formula, symmetry, system, method, remark, result
intermetallic YNi₅Sn₂, #71, -, "ML-r2SCAN, quasi-harmonic to first order", -, average linear CTE at 300 K (r2SCAN) 12.9 ×10⁻⁶ K⁻¹
CaMg3Te4, R-3m, (11-23) surface, ML-DFT (r2SCAN), -, surface energy σ 0.35 J m-2
BaCa₂VAsO₈, #4, -, ML-hybrid DFT (HSE06), -, predicted band-gap energy 5.31 eV
Sm7HoHO8F7, P4/nmm, (101) surface, ML-DFT (r2SCAN), 4f levels left out, E_vac − E_VBM 5.60 eV
film of CuZn(110) on M′-fergusonite-type YTaO₄(−111), -, -, ML-r2SCAN+rVV10, this method failed a lab check, work of separation W_sep 0.68 J m-2
amorphous Zr₀.₆Tm₀.₄O₁.₈/Si insulator-semiconductor interface, -, -, ML-r2SCAN with hybrid band edges, a learned potential made the glass; this method failed a lab check; 4f levels left out, conduction-band offset ΔE_c (Zr₀.₆Tm₀.₄O₁.₈ minus Si) 1.41 eV
orthorhombic lithium gallium diselenide, -, "(110) face, from the bulk band edges", ML-DFT (r2SCAN), -, E_vac − E_VBM 6.30 eV
intermetallic YMgGa₂, #63, -, ML-DFT (r2SCAN), -, intrinsic resistivity at 300 K 25.6 μΩ-cm